Within ML-HSE06+SOC, the AlAs₀.₃₁₂₅Sb₀.₆₈₇₅/Al₀.₁₈₇₅Ga₀.₈₁₂₅As interface on GaAs(110) (remark: this method failed a lab check) is found to have a hole barrier from the first layer into the second of 0.60 eV.